Output of a DFT surrogate for real and hypothetical materials (not first-principles results):

* t-ZrO2 (001) on a ZnSiN2 (010) substrate: ML-r²SCAN+rVV10 minimum interfacial distance 1.69 angstrom
* TiZn3 on c-BN(001): ML-r²SCAN with HSE06 band edges (remark: this method failed a lab check) hole Schottky barrier 2.70 eV
* Zr2Mn2Al in Cmmm: ML-DFT-r2SCAN intensity reflection coefficient at 550 nm 54.1 %
* Be6Rh5Sn in Immm, #71: ML-DFT-r2SCAN imaginary dielectric function ε_2 (interband only) at 1.5 eV 24.5